Estimated by a model fitted to DFT

ML-predicted HSE06 gives the nearest-neighbour pair of the O_i defect and the Sc-on-Zr substitution in HfZrO4 (space group Pc) (an ordered alloy) (remark: shallow levels aren't counted) a ε(+2/+1) measured down from the conduction band edge of 4.95 eV.